Machine-learning estimates, not calculations

Task: estimate the ML-predicted r2SCAN+rVV10 result for hexagonal Mg (0001) on top of cubic ScPtSb (110) (remark: this method failed a lab check: work of separation).
Answer: work of separation 1.6 J/m²

Task: estimate the ML-predicted r2SCAN+rVV10 result for monoclinic ZrS3 (001) on top of rhombohedral B6As (10-11).
Answer: work of separation 1.1 J/m²

Task: estimate the ML-predicted r2SCAN+rVV10 result for cubic Mo3Ge (100) on top of cubic BeSe (110) (remark: this method failed a lab check: work of separation).
Answer: work of separation 1.3 J/m²

Q: What does ML-predicted r2SCAN+rVV10 give for CsCl-type TbMg (100) on top of tetragonal BiOF (001) (remark: this method failed a lab check: work of separation)?
A: The work of separation is 2.8 J/m².

Task: estimate the ML-predicted r2SCAN+rVV10 result for cubic Si (110) on top of tetragonal ZnSiAs2 (110).
Answer: work of separation 2.5 J/m²

Q: What does ML-predicted r2SCAN+rVV10 give for P-421c Pd4Se(100) on Immm Na2PtO2(001) (remark: this method failed a lab check: work of separation)?
A: The work of separation is 1.1 J/m².

Task: estimate the ML-predicted r2SCAN+rVV10 result for cubic Sc3InN (110) on top of SiC (110) [F-43m] (remark: this method failed a lab check: work of separation).
Answer: work of separation 3 J/m²

Q: What does ML-predicted r2SCAN+rVV10 give for cubic AcH2 (111) on top of tetragonal TaAs (001)?
A: The work of separation is 2.7 J/m².

Q: What does ML-predicted r2SCAN+rVV10 give for P42/mnm ZnF2(100) on P212121 ZnO2H2(001)?
A: The work of separation is 1.2 J/m².

Task: estimate the ML-predicted r2SCAN+rVV10 result for face-centered cubic Au (110) on top of rhombohedral MoB2 (10-14).
Answer: work of separation 2.5 J/m²

Q: What does ML-predicted r2SCAN+rVV10 give for tetragonal TiAlN2 (001) [rock salt (100)] on top of cubic KMgF3 (100) (remark: this method failed a lab check: work of separation)?
A: The work of separation is 1.8 J/m².

Q: What does ML-predicted r2SCAN+rVV10 give for rhombohedral As (0001) on top of hexagonal GaN (0001)A (remark: this method failed a lab check: work of separation)?
A: The work of separation is 1.5 J/m².